# Learned estimates of DFT results for known or invented materials

Calculations on Mg on In's site in AgInSSe (Cc) (in the growth that favours it most) with ML-r2SCAN+rVV10 with HSE06 band edges (remark: further charges may be stable) yield a defect formation energy at mid-gap of 0.71 eV.
With an ML model of the study of a defect (r2SCAN+rVV10, against HSE06's band edges), we obtain for a Cl interstitial (Cl_i) in monoclinic MgHg2Te3 (Cc, no. 9) (remark: further charges may be stable) an E_form (mid-gap Fermi level, growth conditions favoring the defect) of 1.70 eV.
With ML-r2SCAN+rVV10 with HSE06 band edges, we obtain for a vacancy on the Po sublattice (VPo) in rhombohedral Be27PoS26 (R3m, no. 160) (in the growth environment that most promotes this defect) (remark: further charges may be stable) a defect formation energy at mid-gap of 1.68 eV.
With ML-r2SCAN with HSE06 band edges, we obtain for a N interstitial (N_i) in orthorhombic Sr2VN3 (Cmc2_1, no. 36) (in the growth environment that most promotes this defect) (remark: further charges may be stable) a defect formation energy at mid-gap of 1.94 eV.